Formula  Symmetry  Method  Bulk modulus K [GPa]
Sr$_{12}$Lu$_{23}$InO$_{48}$  Cm  ML-r2SCAN meta-GGA  129